Crystal; Space group; Functional; Result
Ge5Pd3; P4/mmm; ML-DFT-r2SCAN; formation energy with spin-orbit coupling -0.10 eV/atom
PdCa4Ga4; I4/mmm; ML-DFT-r2SCAN; reflectance (633 nm) 61.7 %
C6H9N5O4; P-1; ML-DFT-r2SCAN; r2SCAN gap without the coupling 3.65 eV
Al4 Ca8 Nb3 O24 Ta1; Pm-3m; ML-DFT-HSE06; magnetic moment 0.000 μB per atom
C10H7F2VO2; P-1; ML-r²SCAN+rVV10; distance to the next conduction band 0.02 eV
(PH4)Cl·3HF; R3; ML-DFT-HSE06; predicted least direct gap 7.35 eV
Br6 Ca2 Te1; P-31m; ML-r²SCAN+rVV10; mean phonon frequency 115 cm-1
PaReB4 (protactinium rhenium boride); Pbam; ML-DFT-r2SCAN; Young's modulus 516 GPa